crystal  space group  system  functional  remark  result
F-43m SiGe(110) on I-42d CuBS2(110)  -  -  ML-r²SCAN+rVV10 with HSE06 band edges  -  valence band step from CuBS2 to SiGe 1.25 eV
GaAgSiS4  I-4, no. 82  -  ML-DFT-r2SCAN  -  bulk modulus K 44.3 GPa
B5P3S3  Pmm2, no. 25  P_B  ML-DFT-HSE06  further charges may be stable  transition level ε(+1/0) measured from the VBM 1.23 eV
ScS(100) (Fm-3m)/Li2PdO2(011) (Immm) interface  -  -  ML-r²SCAN+rVV10 with HSE06 band edges  this method failed a lab check  n-type Schottky barrier 0.90 eV
Ti8Hf4Lu3Y9O42  P2/c, no. 13  -  ML-DFT-r2SCAN  -  εs 31.9
Zn0.1875Cd0.8125Se/GaAs0.25P0.6875Sb0.0625 on GaAs(001)  -  -  ML-HSE06 + spin-orbit coupling  this method failed a lab check  conduction band step from Zn0.1875Cd0.8125Se to GaAs0.25P0.6875Sb0.0625 0.74 eV
Zr3AlSr2  P63/mmc  -  ML-DFT-r2SCAN  -  mean linear CTE at 300 K 11.5 10⁻⁶/K
Tm on BAs(110)  -  -  ML-DFT-r2SCAN  -  interface energy per unit area -2.59 J/m^2
YGa2 on CdTe(001)  -  -  ML-DFT-r2SCAN  -  interface energy per unit area -0.01 J/m^2
CdCa2S3  P-3m1, no. 164  Cd_i  ML-r²SCAN+rVV10 with HSE06 band edges  further charges may be stable  transition level ε(+1/0) measured from the VBM 2.54 eV
Sr2V3O9  Cc  -  ML-DFT-HSE06  -  electronic contribution to the dielectric constant 3.81
Au3In contact to AlN(0001)  -  -  ML-r²SCAN with HSE06 band edges  this method failed a lab check  n-type Schottky barrier 2.33 eV